Estimates from a network trained on simulations for real and hypothetical materials (not calculations).

Crystal; Symmetry; System; Functional; Remark; Result
CdGa4Sb4Se; R3m; Sn-on-Se substitution, growth conditions most conducive to defect formation; ML-r²SCAN+rVV10 with HSE06 band edges; further charges may be stable; midgap formation energy 1.36 eV
Pt with Tl in solid solution (500 K); -; -; ML-r2SCAN meta-GGA; -; free energy of solute segregation to grain boundaries -0.47 eV
Y2In3N5; P6_3/mmc; -; ML-r2SCAN meta-GGA; -; κL (avg., isotopically pure, 300 K, r2SCAN-BTE) 15.4 W/m-K
SrSn2O3; C2/c; interstitial O, in the growth that favours it most; ML-r²SCAN with HSE06 band edges; further charges may be stable; midgap formation energy 0.91 eV
β-AlIn0.5Ga0.5O3/β-In0.25Ga1.75O3 on β-Al1.5In0.5O3(010); -; -; an ML model of a dielectric-dependent hybrid + spin-orbit coupling; this method failed a lab check; VBO (β-AlIn0.5Ga0.5O3 − β-In0.25Ga1.75O3) -0.01 eV
LaCe2Si15; P-3m1; -; ML-r2SCAN meta-GGA; -; predicted band-gap energy 0.00 eV
bismuth vanadate; Pnna; Bi/V site exchange, charge: 0; ML-r2SCAN meta-GGA; -; formation energy of a pair of neighbouring anti-site defects 2.59 eV
GdSn3(100) slab; Cmmm; -; ML-r2SCAN meta-GGA; -; work function Φ 3.93 eV
Sc2Th4SnSe12; P-1; -; ML-r²SCAN+rVV10; -; rigidity modulus 22.6 GPa
junction between InGaAs (In content 25%) and InAlP (In content 50%), coherently strained to (001)-oriented InP; -; -; ML-HSE06 + spin-orbit coupling; this method failed a lab check; CBO (In0.5Al0.5P − In0.25Ga0.75As) 0.56 eV
1L-MoTe2 on a Pb(100) electrode; -; -; ML-r²SCAN+rVV10 with HSE06 band edges; this method failed a lab check; Schottky barrier height for electrons 0.47 eV
melt-quenched amorphous ZnGeLaInOx (Zn:Ge:La:In = 50:24:16:10); -; -; ML-r²SCAN+rVV10; a learned potential made the glass; energy of formation -2.04 eV atom⁻¹
C16H9CrMnO7; P-1; -; ML-r²SCAN+rVV10; -; formation energy from the elements -0.36 eV atom⁻¹
Pt7CdGe2; I4/mmm; -; ML-r2SCAN meta-GGA; -; plasma frequency 4.32 eV
SrInBi4; Cmcm; -; ML-r²SCAN+rVV10; -; formation energy from the elements -0.28 eV atom⁻¹
lithium pyroarsenate; R3m; Eu-on-Li substitution, growth conditions most conducive to defect formation; ML-r²SCAN with HSE06 band edges; further charges may be stable; midgap formation energy 1.76 eV
NaGaSiS4; I-4; -; ML-r²SCAN, averaged at 300 K, over all directions; -; avg. mh* 2.22 m₀
Mg6AgZn3; C2/m; -; ML-r2SCAN meta-GGA; -; plasma frequency 6.07 eV
Mn3Zr/a-ZrO2 stack; -; -; ML-r2SCAN meta-GGA; "a learned potential made the glass; this method failed a lab check"; gate electrode EWF 3.83 eV
CoGaIr2; Cmcm; -; ML-HSE06 hybrid DFT; -; predicted band-gap energy 0.00 eV
a-Co–Fe–Nb–Al (37 at.% Co, 23 at.% Fe, 23 at.% Nb and 17 at.% Al); -; -; ML-r2SCAN meta-GGA; a learned potential made the glass; density 7.59 g/cm³
La0.5Y0.5ScO3/SrZrO3 on SrTiO3(001); -; -; an ML model of a dielectric-dependent hybrid + spin-orbit coupling; this method failed a lab check; VBO (La0.5Y0.5ScO3 − SrZrO3) 0.55 eV
amorphous Si41Y36Ta23 oxide; -; -; ML-r2SCAN meta-GGA; a learned potential made the glass; ΔEf -3.24 eV atom⁻¹
ScV2N2; Immm; (011) surface; ML-r²SCAN+rVV10; -; work function Φ 3.64 eV